Estimated by a model fitted to DFT

compound & method & remark & result \\
\hline
orthorhombic ZrGe$_2$(010)/D022 NbGa$_3$(112) interface & surrogate r2SCAN+rVV10 & - & ideal work of separation (W$_{sep}$) 3.15 J/m2 \\
Fe(110) on Sr-ended SrSnO3(010) (orthorhombic perovskite structure) & surrogate r2SCAN+rVV10 & this method failed a lab check: a work of adhesion's change between two substrates & separation work 1.34 J/m2 \\
cubic Cu$_3$Au(111)/trigonal ZrTe$_2$(0001) interface & surrogate r2SCAN+rVV10 & - & ideal work of separation (W$_{sep}$) 0.96 J/m2 \\
Pm-3m ThRh3(111) on Im-3m Cr(100) & surrogate r2SCAN+rVV10 & - & ideal work of separation (W$_{sep}$) 3.57 J/m2 \\
tetragonal CaO$_2$(001)/half-Heusler NdPdBi(100) interface & surrogate r2SCAN+rVV10 & - & ideal work of separation (W$_{sep}$) 2 J/m2 \\
tetragonal CdZnTe$_2$(112) [zincblende (110)]/orthorhombic In$_4$Te$_3$(010) interface & surrogate r2SCAN+rVV10 & - & ideal work of separation (W$_{sep}$) 0.3 J/m2 \\
rhombohedral Ni$_3$Se$_2$(10$\bar{1}$1)/tetragonal SrGa$_4$(112) interface & surrogate r2SCAN+rVV10 & - & ideal work of separation (W$_{sep}$) 1.35 J/m2 \\
La(111) on YSi(111) (CrB structure) & surrogate r2SCAN+rVV10 & this method has passed no lab check, and failed one on pairs that react & separation work 1.96 J/m2 \\
δ-Ni$_2$Si(100)/tetragonal Ba$_4$As$_2$O(001) interface & surrogate r2SCAN+rVV10 & this method failed a lab check: work of separation & ideal work of separation (W$_{sep}$) 1.95 J/m2 \\
delafossite PtCoO$_2$(01$\bar{1}$2)/2H-AgAlO$_2$(10$\bar{1}$0) interface & surrogate r2SCAN+rVV10 & this method failed a lab check: work of separation & ideal work of separation (W$_{sep}$) 1.67 J/m2 \\
orthorhombic Ru$_2$Si(001)/cubic V$_3$Si(110) interface & surrogate r2SCAN+rVV10 & - & ideal work of separation (W$_{sep}$) 5.99 J/m2 \\
tetragonal TiH$_2$(101)/orthorhombic KCuO$_2$(110) interface & surrogate r2SCAN+rVV10 & this method failed a lab check: work of separation & ideal work of separation (W$_{sep}$) 1.79 J/m2 \\
rhombohedral NaTlO$_2$(10$\bar{1}$4)/rhombohedral AgScO$_2$(01$\bar{1}$2) interface & surrogate r2SCAN+rVV10 & - & ideal work of separation (W$_{sep}$) 1.33 J/m2 \\
orthorhombic TiSi(001)/fcc Rh(111) interface & surrogate r2SCAN+rVV10 & - & ideal work of separation (W$_{sep}$) 4.37 J/m2 \\
cubic LaSn$_3$(110)/L10 NbIr(100) interface & surrogate r2SCAN+rVV10 & - & ideal work of separation (W$_{sep}$) 3.36 J/m2 \\
fluorite-type NiSi$_2$(110)/orthorhombic AgCuS(110) interface & surrogate r2SCAN+rVV10 & this method failed a lab check: work of separation & ideal work of separation (W$_{sep}$) 1.49 J/m2 \\